ML-r2SCAN+rVV10 gives amorphous La68Al32 oxynitride with 42% N (remark: a learned potential made the glass) a Young's modulus of 85 GPa.

an ML model of a dielectric-dependent hybrid + spin-orbit coupling gives the BaxSr1−xTiO3 (x = 0.5)/LaScO3 heterojunction on a (001) BiInO3 substrate (remark: this method failed a lab check) a hole barrier from the first layer into the second of 0.5 eV.

ML-r2SCAN predicts that Ga2InAl (space group P21/m) has a plasma frequency of 8.6 eV.

ML-r2SCAN predicts that AlRuP4 (space group P2/m) (remark: without LO-TO splitting) has a highest zone-center phonon of 482 cm⁻¹.